Machine-learning estimates, not calculations

Crystal	Symmetry	System	Theory	Remark	Result
monoclinic HfO2	P21/c	Mn in place of one Hf atom next to a C_i interstitial	surrogate HSE06	shallow levels aren't counted	energy of the +4/+3 transition below the conduction band bottom 5.42 eV
GaP	-	La on Ga moving with a neighbouring V_Ga carrying total charge -3, zinc-blende	surrogate r2SCAN	-	energy barrier for diffusion (excluding formation) 2.49 eV
GaAs	-	0 state of the interstitial W atom, zinc-blende	ML-HSE06	-	migration enthalpy 1.27 eV
silicon	-	Ti occupying one Si site paired with substitutional B on the Si site at nearest-neighbour distance	ML-HSE06	-	binding energy of the -1 complex 0.15 eV
SiO2	P3221	interstitially diffusing Al in charge state -1, α-quartz	surrogate r2SCAN	-	activation energy for migration 1.24 eV
C	Fd-3m	nearest-neighbour configuration of S occupying one C site and an interstitial F atom	ML-predicted HSE06	shallow levels aren't counted	transition level above valence band (+1/0) 3.38 eV
4H-SiC	-	complex of Sn on the C site and interstitial Li	estimated HSE06	-	pair binding energy (Sn_C(+1) + Li_i(+1) → Sn_C–Li_i(+2)) 0.17 eV
bixbyite Sc2O3	-	nearest-neighbor pair of Cd substituting for Sc and an Ag atom occupying a Sc site	surrogate HSE06	shallow levels aren't counted	-1/-2 charge-state transition energy above the VBM 1.8 eV
diamond-cubic Ge	Fd-3m	Na_Ge-Pt_Ge complex	surrogate HSE06	-	binding energy (positive if they attract) (Na_Ge(-1) + Pt_Ge(0) → Na_Ge–Pt_Ge(-1)) 1.68 eV
α-SnO	P4/nmm	interstitial Na adjacent to Fe at an interstitial site	ML-predicted HSE06	-	binding energy (positive if they attract) (Fe_i(+1) + Na_i(+1) → Fe_i–Na_i(+2)) -0.09 eV
Si2N2O	-	interstitially diffusing C, q = -2, orthorhombic	ML-predicted HSE06	-	migration enthalpy 2.19 eV
wurtzite AlN	-	Cd_Al-H_i complex	estimated HSE06	-	energy lowering upon pairing, Cd_Al(-1) + H_i(+1) → Cd_Al–H_i(0) 1.21 eV
rutile TiO2	-	+2 state of the interstitial Ge atom	ML-predicted r2SCAN	-	activation energy for migration 0.9 eV
zinc-blende GaSb	F-43m	Si at a site normally held by Sb immediately neighbouring the Mo-on-Ga substitution	estimated HSE06	shallow levels aren't counted	0/-1 ionization level above the VBM 0.6 eV
hexagonal GaN	-	Re_Ga-Si_N pair	ML-HSE06	shallow levels aren't counted	ε(+3/+2) referenced to the valence band edge 0.2 eV
Y2O3	Ia-3	Se atom at an interstitial site carrying total charge +2, bixbyite	surrogate r2SCAN	-	long-range migration barrier 1.58 eV
ZnTe	F-43m	O_Te bound to a nearest-neighbour Te vacancy in the 0 charge state, zinc-blende	ML-predicted HSE06	-	migration barrier 2.09 eV
fluorite CeO2	-	Ca on Ce's site next to Sc on Ce's site	ML-HSE06	-	binding energy (positive if they attract) (Ca_Ce(0) + Sc_Ce(-1) → Ca_Ce–Sc_Ce(-1)) 0.79 eV
InGaZnO4	P2/m	Ca_In-Li_i complex, an ordered alloy	surrogate HSE06	-	charge-neutral pair binding energy 3.05 eV
rutile SnO2	-	Ta on Sn's site next to interstitial C	estimated HSE06	-	binding energy, neutral complex from neutral partners 0.54 eV
alpha-Al2O3	R-3c	extra Cu atom between lattice sites adjacent to the I-on-O substitution	surrogate HSE06	-	binding energy (positive if they attract) (I_O(+1) + Cu_i(-1) → I_O–Cu_i(0)) 1.53 eV
Hf0.5Zr0.5O2 in hafnia's polar orthorhombic form, with Hf and Zr in alternate (001) planes	-	arsenic replacing an oxygen atom paired with rhenium at a hafnium site	ML-HSE06	shallow levels aren't counted	distance of the +4/+2 level below the conduction band 3.73 eV
BAs	F-43m	interstitial silicon diffusion, zinc-blende, charge -2	ML-predicted r2SCAN	-	migration energy 1.46 eV
zinc-blende AlAs	-	nearest-neighbour pair of an extra Li atom between lattice sites and Zn on the Al sublattice	estimated HSE06	-	complex binding energy with E_F at mid-gap 0.53 eV
bixbyite In2O3	Ia-3	Ti-on-In substitution in the first coordination shell of a single Sc atom replacing In	estimated HSE06	-	binding energy for E_F pinned at the host's own trapped hole's level -0.11 eV
La2O3	P-3m1	+3 state of I substituting O and migrating via a O vacancy, hexagonal	ML-r2SCAN	-	energy barrier for diffusion (excluding formation) 2.05 eV
tetragonal SrTiO3	I4/mcm	N_O-Na_Ti pair	ML-estimated HSE06	shallow levels aren't counted	+1/0 level relative to the VBM 1.7 eV
monoclinic ZrO2	-	B_Zr + V_Zr complex with charge -5	surrogate r2SCAN	-	energy barrier for diffusion (excluding formation) 2.37 eV
quartz-type GeO2	-	H interstitial [-1]	ML-r2SCAN	-	diffusion barrier 0.77 eV
wurtzite BeO	-	Sr substituting for Be adjacent to F on the O sublattice	estimated HSE06	shallow levels aren't counted	energy of the +1/-1 transition above the valence band top 7.18 eV
rock-salt MgO	-	Ag_Mg-Lu_Mg pair	ML-estimated HSE06	-	pair binding energy at total charge +1 0.1 eV
In0.5Ga0.5As, with In and Ga in alternate (001) planes (the real alloy is mostly random)	-	nearest-neighbor pair of a W_Ga substitution and Mg in place of one Ga atom	ML-predicted HSE06	shallow levels aren't counted	thermodynamic charge transition level (+1/0) from the valence band 0.47 eV